Properties predicted by machine learning (not first-principles results).

1. non-crystalline SiMgBON (27.3 at.% Si, 8.2 at.% Mg, 1.9 at.% B, 56.3 at.% O and 6.3 at.% N): ML-r2SCAN+rVV10 (remark: a learned potential made the glass) density 2.50 g/cc
2. non-crystalline Ge-doped TeO2 (24 cation % Ge): ML-r2SCAN+rVV10 (remark: a learned potential made the glass) density 5.31 g/cc
3. non-crystalline tin zinc indium gallium oxide (Zn/(Sn+Zn+In+Ga) = 0.29, In/(Sn+Zn+In+Ga) = 0.19, Ga/(Sn+Zn+In+Ga) = 0.09): ML-r2SCAN+rVV10 (remark: a learned potential made the glass) density 6.36 g/cc
4. amorphous B55Ti23Na22 oxide: ML-r2SCAN+rVV10 (remark: a learned potential made the glass) density 2.55 g/cc
5. non-crystalline HfBON (27.4 at.% Hf, 9.1 at.% B, 53.3 at.% O and 10.2 at.% N): ML-r2SCAN+rVV10 (remark: a learned potential made the glass) density 8.25 g/cc
6. a-Mo-B-Fe-Pd (32 at.% B, 12 at.% Fe and 4 at.% Pd, balance Mo): ML-r2SCAN meta-GGA (remark: a learned potential made the glass) density 8.78 g/cc
7. non-crystalline Se-W-Te (36 at.% W and 10 at.% Te, balance Se): ML-r2SCAN+rVV10 (remark: a learned potential made the glass) density 7.97 g/cc
8. amorphous S38Ge62: ML-r2SCAN+rVV10 (remark: a learned potential made the glass) density 4.06 g/cc
9. non-crystalline tin magnesium tungsten oxide (Mg/(Sn+Mg+W) = 0.14, W/(Sn+Mg+W) = 0.13): ML-r2SCAN+rVV10 (remark: a learned potential made the glass) density 6.31 g/cc
10. non-crystalline S-Ge-Sb-Te (26 at.% Ge, 23 at.% Sb and 18 at.% Te, balance S): ML-r2SCAN+rVV10 (remark: a learned potential made the glass) density 4.66 g/cc
11. non-crystalline zinc scandium oxide (Zn0.77Sc0.23O1.115): ML-r2SCAN+rVV10 (remark: a learned potential made the glass) density 5.09 g/cc
12. non-crystalline Se-Si-Ga (33 at.% Si and 12 at.% Ga, balance Se): ML-r2SCAN+rVV10 (remark: a learned potential made the glass) density 3.66 g/cc
13. non-crystalline tantalum silicon bismuth oxide (Si/(Ta+Si+Bi) = 0.18, Bi/(Ta+Si+Bi) = 0.08): ML-r2SCAN+rVV10 (remark: a learned potential made the glass) density 6.69 g/cc
14. non-crystalline hafnium yttrium aluminum oxide (Y/(Hf+Y+Al) = 0.39, Al/(Hf+Y+Al) = 0.11): ML-r2SCAN+rVV10 (remark: a learned potential made the glass) density 7.28 g/cc
15. non-crystalline SiSrAlON (21.8 at.% Si, 20 at.% Sr, 2.7 at.% Al, 31.1 at.% O and 24.4 at.% N): ML-r2SCAN+rVV10 (remark: a learned potential made the glass) density 3.74 g/cc
16. non-crystalline HfNbON (32.2 at.% Hf, 3.2 at.% Nb, 49.1 at.% O and 15.5 at.% N): ML-r2SCAN+rVV10 (remark: a learned potential made the glass) density 9.42 g/cc